Q: What does ML-DFT-r2SCAN give for tetragonal Mg<sub>3</sub>Fe<sub>12</sub>SnSe<sub>16</sub> (I-4m2)?
A: The electronic permittivity by r2SCAN is 8.7.

Task: estimate the ML-DFT-HSE06 result for O<sub>i</sub> in monoclinic KTa<sub>3</sub>O<sub>8</sub> (C2/c) (remark: further charges may be stable).
Answer: transition level above valence band (+1/0) 1.59 eV

Task: estimate the ML-r²SCAN+rVV10 result for CH10AlFN2O6Sb2 (Cmcm).
Answer: electron effective mass 1.09 electron masses

Q: What does an ML model of a learned potential give for amorphous silicon lanthanum oxynitride (La/(Si+La) = 0.49, N/(N+O) = 0.37)?
A: The density is 4.85 g/cm³.